tetragonal Sc4CuZn (P4/mmm, No. 123) by ML-DFT-r2SCAN -> reflectance (633 nm) 51.3 %
hexagonal ScAuGa (P-62m, No. 189) by ML-DFT-r2SCAN -> reflectance (633 nm) 55.5 %
tetragonal Au6CuSn (P4/mmm, No. 123) by ML-DFT-r2SCAN -> reflectance (633 nm) 73.7 %
BaAgZnO3 (Pmm2) by ML-DFT-r2SCAN -> reflectance (633 nm) 24.4 %
monoclinic Th2ScVC2N2 (Pc, No. 7) by ML-DFT-r2SCAN -> reflectance (633 nm) 39.7 %
monoclinic La4CoN (C2/m, No. 12) by ML-r²SCAN+rVV10 -> reflectance (633 nm) 51.2 %
hexagonal La3IrSn (P63/mmc, No. 194) by ML-DFT-r2SCAN -> reflectance (633 nm) 51.8 %
ScZrNi2 (Amm2) by ML-DFT-r2SCAN -> reflectance (633 nm) 55.0 %
tetragonal Hf2Si2In (P4/mbm, No. 127) by ML-DFT-r2SCAN -> reflectance (633 nm) 53.6 %
orthorhombic ScCrGe (Pnma, No. 62) by ML-DFT-r2SCAN -> reflectance (633 nm) 47.9 %
tetragonal Ta4PtV (P4/mcc, No. 124) by ML-DFT-r2SCAN -> reflectance (633 nm) 60.0 %
Ca5In3 (P4/mmm) by ML-DFT-r2SCAN -> reflectance (633 nm) 69.0 %